According to ML-r2SCAN, rhombohedral Ba4ThO6 (R-3c) has a hole effective mass of 2.5 mₑ. At the ML-r²SCAN+U level, ScH$_{2}$As$_{3}$O$_{10}$ (P2$_{1}$/c, no. 14) shows a hole effective mass of 11 mₑ.